## a-La3Te2
ML-r²SCAN with HSE06's shift results
remark: a learned potential made the glass; this method failed a lab check
predicted E_Tauc: 2.31 eV

## a-Hf19Ta10.4Si2.2O68.4
ML-r²SCAN with HSE06's shift results
remark: a learned potential made the glass; this method failed a lab check
predicted E_Tauc: 4.96 eV

## amorphous arsenic-tellurium-selenium (52 at.% As, 9 at.% Te and 39 at.% Se)
ML-r²SCAN with HSE06's shift results
remark: a learned potential made the glass; this method failed a lab check
predicted E_Tauc: 1.20 eV

## a-Ta21.7Ti5.9Hf2.1O70.3
ML-r²SCAN with HSE06's shift results
remark: a learned potential made the glass; this method failed a lab check
predicted E_Tauc: 4.43 eV

## amorphous germanium-tellurium-selenium (41 at.% Ge, 39 at.% Te and 20 at.% Se)
ML-r²SCAN with HSE06's shift results
remark: a learned potential made the glass; this method failed a lab check
predicted E_Tauc: 0.57 eV

## a-In20.2W7.2Sn6.9O65.7
ML-r²SCAN with HSE06's shift results
remark: a learned potential made the glass; this method failed a lab check
predicted E_Tauc: 3.28 eV

## a-Si17Al13.5Zr9.1O36.2N24.2
ML-r²SCAN with HSE06's shift results
remark: a learned potential made the glass; this method failed a lab check
predicted E_Tauc: 3.90 eV

## a-Ge29Hf11.3O18.5N41.3
ML-r²SCAN with HSE06's shift results
remark: a learned potential made the glass; this method failed a lab check
predicted E_Tauc: 3.16 eV

## a-La13.5Zr12.7Al11.2O62.5
ML-r²SCAN with HSE06's shift results
remark: a learned potential made the glass; this method failed a lab check
predicted E_Tauc: 5.42 eV

## a-Ti22.4Al13.1O64.5
ML-r²SCAN with HSE06's shift results
remark: a learned potential made the glass; this method failed a lab check
predicted E_Tauc: 4.12 eV

## a-Si19.6Al11.8K7.8O60.8
ML-r²SCAN with HSE06's shift results
remark: a learned potential made the glass; this method failed a lab check
predicted E_Tauc: 6.29 eV

## amorphous Hf76Al19Ti5 oxide
ML-r²SCAN with HSE06's shift results
remark: a learned potential made the glass; this method failed a lab check
predicted E_Tauc: 4.56 eV

## a-Ga17.2Y9.8La7.4Si4.7O60.9
ML-r²SCAN with HSE06's shift results
remark: a learned potential made the glass; this method failed a lab check
predicted E_Tauc: 4.91 eV

## amorphous Zr60Se40 oxide
ML-r²SCAN with HSE06's shift results
remark: a learned potential made the glass; this method failed a lab check
predicted E_Tauc: 4.66 eV

## a-Hf17.8Ti9.5Ba9.1O63.6
ML-r²SCAN with HSE06's shift results
remark: a learned potential made the glass; this method failed a lab check
predicted E_Tauc: 4.60 eV

## a-Ta17.2Hf7.4Nb5O70.4
ML-r²SCAN with HSE06's shift results
remark: a learned potential made the glass; this method failed a lab check
predicted E_Tauc: 4.50 eV